Compound	Symmetry	Case	Theory	Remark	Result
amorphous 59.2SiO$_2$–28.9Al$_2$O$_3$–12P$_2$O$_5$ (mol%)	-	-	ML-DFT (r2SCAN)	a learned potential made the glass	static dielectric constant 4.8
Hf$_4$Ni$_3$H$_6$C$_4$O$_{16}$	P2$_1$/c	-	ML-r2SCAN+U	-	predicted band gap 3.3 eV
KPrTe$_2$ (10$\bar{1}$4) (R$\bar{3}$m)/TaON (111) (P2$_1$/c) heterojunction	-	-	ML-r2SCAN+rVV10 with HSE06 band edges	4f levels left out	valence offset (film less substrate) 2.1 eV
PtSi7O16	C2	-	ML-DFT (r2SCAN)	without LO-TO splitting	highest zone-center phonon 1205 cm⁻¹
RbBr (100) (Fm$\bar{3}$m)/CaZrO$_3$ (001) (Pnma) heterojunction	-	-	ML-r2SCAN+rVV10 with HSE06 band edges	-	valence offset (film less substrate) -0.5 eV
BaTiO$_3$	R3m	H at an interstitial site	an ML model of the study of a defect (r2SCAN, against HSE06's band edges)	further charges may be stable	defect's formation energy in mid-gap, under the growth that favours it 0.6 eV
LuPd$_6$Ni$_4$	P6/mmm	-	ML-r2SCAN, quasi-harmonic to first order	-	mean linear thermal expansion at 300 K by r2SCAN 12 10⁻⁶/K
Sc$_4$Bi$_7$Se$_{14}$S	R$\bar{3}$m	-	ML-DFT (r2SCAN)	-	mean linear thermal expansion at 300 K 16 ppm/K